Estimates, from a fitted model

For each compound: ML-estimated bandgap [eV]; ML-estimated thermal conductivity κ [W/m·K]; ML-estimated Debye temperature Θ_D [K]
Rb0.05Cs0.95MgBr3 = 6.49 0.52 138
Tl3ZnAgAs16S28 = 1.72 0.8 192
Y3AlS6 = 3.09 1.9 331
Pb0.87Ba0.13Se = 0.52 0.8 174
Pb0.8964Sn0.0996S0.976I0.028 = 0.72 0.8 193
ZnS0.3Se0.7 = 2.82 7.0 289
manganese germanium diarsenide = 0.85 6.8 268
BaYCuSe0.5Te2.5 = 1.34 0.9 196